Output of a DFT surrogate for known or invented materials (not first-principles results):

Calculations on a neutral vanadium-site vacancy (v<sub>V</sub>) in V<sub>3</sub>B<sub>4</sub> in No. 71 (V-rich limit) with ML-DFT-r2SCAN yield a change in total magnetization of 0.00 μB.
With ML-DFT-r2SCAN, we obtain for a neutral O vacancy in Sr5Al6O14 in P21/c (O-rich) a change in total magnetization of 0.00 μB.